Every entry in this file is a machine-learned estimate of what the listed functional would return, not a calculated or measured result. Some random noise has been added.

The estimated HSE06 data give the capture energy (drop in energy on adding one neutral interstitial to the neutral cluster) for a single Fe interstitial attached to a vacancy with three Sn on neighbouring lattice sites in germanium as 1.85 eV.
For O occupying one Ge site as a nearest neighbour of the Sc_Ge substitutional defect in SiGe (F-43m), we find the estimated HSE06 defect-pair binding energy (all species neutral, positive for attraction) to be 3.1 eV.
We report the estimated HSE06 neutral-state binding energy for the Ba_Si substitutional defect and Al substituting for Si side by side in SiGe as 0.7 eV.
Using estimated HSE06, we find that the interstitial detachment energy (cost of moving the added interstitial far from the cluster, all species neutral) for Ta at an interstitial site held at a vacancy whose nearest neighbours include three Sn in Ge (Fd-3m) is 2.2 eV.
For an extra Fe atom between lattice sites bound to a cluster of two S substituted next to a vacancy in Si, estimated HSE06 gives the interstitial trapping energy (energy before capture minus energy after, neutral charge states throughout) as 2.5 eV.
The predicted binding energy (cost of moving the two defects far apart, all species neutral) for one Si atom in place of a host Ge atom paired with one C atom in an interstitial position at nearest-neighbour distance in germanium, using estimated HSE06, is 0.95 eV.
In the estimated HSE06 description of the Au_Si substitutional defect and a single B atom replacing Ge in adjacent positions in the SiGe, ordered as zinc blende (the real alloy is random) lattice, the neutral-state binding energy is 0.6 eV.
Note that the estimated HSE06 incremental binding energy (separate cluster and interstitial minus the combined complex, all neutral) for S at an interstitial site attached to a vacancy whose nearest neighbours include two N in Ge is 3.8 eV.
